Estimates, from a fitted model

# ML-estimated formation energy [eV/at.]; ML-estimated volume per atom V₀ [Å³]
UIn2: -0.23, 25.3
O4SrTh: -3.28, 15.20
ThTe2P2O13: -2.20, 13.59
PuTeMoO7: -2.19, 14.33
ThAlPd2 (space group Fm-3m): -0.90, 19.56
Si0.9Th0.1: -0.15, 18.11
NpN4: -0.27, 13.30
ThGa4: -0.45, 20.1
UVO4: -3.20, 12.49
Np2S5: -1.55, 20.9
U0.8Ti2.2O6: -3.40, 11.91
Na2UTe4: -0.92, 32.3
actinium oxyfluoride: -4.19, 17.50
ThAu3: -0.63, 20.8
Cu2ThO4: -2.22, 12.19
PaI5: -1.01, 43.4